{"compound": "ZnxCd1−xSe (x = 0.6875)/ZnxMg1−xSe (x = 0.0625) heterojunction grown on Zn0.25Cd0.75Se(001)", "method": "ML-HSE06+SOC", "estimated band gap of the second layer [eV]": 3.33}
{"compound": "In0.375Ga0.625As/In0.875Al0.125As0.1875P0.8125 on InP(001)", "method": "ML-HSE06+SOC", "estimated band gap of the second layer [eV]": 1.42}
{"compound": "In0.375Ga0.625As0.5625P0.4375/AlAs1−xSbx (x = 0.5625) heterojunction grown on In0.1875Al0.8125As(001)", "method": "ML-HSE06+SOC", "estimated band gap of the second layer [eV]": 1.24}
{"compound": "Al0.1875Ga0.8125N/In0.0625Ga0.9375N on Al0.1875Ga0.8125N(0001)", "method": "ML-HSE06+SOC", "estimated band gap of the second layer [eV]": 2.98}
{"compound": "GaAs/Si1−xGex (x = 0.96875) heterojunction grown on InP(001)", "method": "ML-HSE06+SOC", "estimated band gap of the second layer [eV]": 0.317}
{"compound": "GaAs1−xSbx (x = 0.375)/In0.4375Al0.5625As0.5625Sb0.4375 heterojunction grown on In0.5625Al0.4375P(001)", "method": "ML-HSE06+SOC", "estimated band gap of the second layer [eV]": 1.02}
{"compound": "InxGa1−xAs (x = 0.375)/InxAl1−xAs (x = 0.5625) heterojunction grown on InP(001)", "method": "ML-HSE06+SOC", "estimated band gap of the second layer [eV]": 1.29}
{"compound": "Hg0.0625Zn0.0625Mg0.875Te/CdxMg1−xSe (x = 0.4375) heterojunction grown on InAs(001)", "method": "ML-HSE06+SOC", "estimated band gap of the second layer [eV]": 2.45}
{"compound": "Al0.6875Ga0.3125Sb/AlAs0.125Sb0.875 on GaSb(110)", "method": "ML-HSE06+SOC", "estimated band gap of the second layer [eV]": 1.52}
{"compound": "InAs1−xPx (x = 0.25)/Al0.0625Ga0.9375As0.5625Sb0.4375 heterojunction grown on InP(001)", "method": "ML-HSE06+SOC", "estimated band gap of the second layer [eV]": 0.77}
{"compound": "CdSe/Hg0.3125Cd0.1875Mg0.5Se heterojunction grown on ZnTe(001)", "method": "ML-HSE06+SOC", "estimated band gap of the second layer [eV]": 1.64}
{"compound": "ZnSe/In0.75Al0.125Ga0.125As0.0625P0.9375 heterojunction grown on Si0.25Ge0.75(001)", "method": "ML-HSE06+SOC", "estimated band gap of the second layer [eV]": 1.69}